# Surrogate-model predictions for possibly hypothetical materials

Calculations on Ba2YZrO6 (C2/m) with ML-r2SCAN yield a plasma frequency of 1.46 eV.
With ML-r2SCAN+rVV10 with HSE06 band edges, we obtain for the Cr (100)–1L WSe2 interface (remark: this method failed a lab check) an electron barrier of 0.66 eV.
With ML-r2SCAN, we obtain for MnWMo3 (No. 12) a formation energy of 0.08 eV/atom.
With ML-r2SCAN+U, we obtain for BaCrO4 (No. 63) (remark: without LO-TO splitting) a highest zone-center phonon of 977 cm-1.
Calculations on ZnIn2B2Se7 (No. 4) with ML-r2SCAN yield a bulk modulus of 37.4 GPa.
Calculations on CdMg2O3 (No. 9) with ML-r2SCAN, averaged at 300 K, over all directions yield a mean hole mass of 2.87 mₑ.
With ML-r2SCAN+rVV10, we obtain for a-In0.78Si0.18Ga0.04O1.59 (remark: a learned potential made the glass) a density of 6.05 g/cm³.
Calculations on Rb2KPaS4 (No. 10) with ML-r2SCAN+rVV10 yield a hole mass of 1.56 m_e.